ML-r²SCAN+rVV10 predicts that Li2CsSbBr6 [#148] has a hole mass (in the ab plane) of 6 m_e. ML-r²SCAN+rVV10 gives Cs4CdAs2 [R-3m] a hole mass (in the ab plane) of 1.3 m_e. ML-r2SCAN gives KTlIrF6 [P312] a hole mass (in the ab plane) of 12 m_e. ML-r2SCAN predicts that GdYAg2O4 [P-3m1] has a hole mass (in the ab plane) of 2.1 m_e.